Output of a DFT surrogate for known or invented materials (not first-principles results):

Crystal, Space group, Functional, Energy distance from the lowest conduction band to the next [eV]
monoclinic Na7O11Ra2SbY2, "P2/m, #10", ML-DFT (r2SCAN), 1.5
monoclinic Li2AcScTe4 (lithium actinium scandium telluride), "P2/m, #10", ML-r²SCAN+rVV10, 0.2
orthorhombic CaLaNbO6Sr, "Cmm2, #35", ML-DFT (r2SCAN), 0.1
triclinic C26H18Cl6N2O2, "P-1, #2", ML-r²SCAN+rVV10, 0.7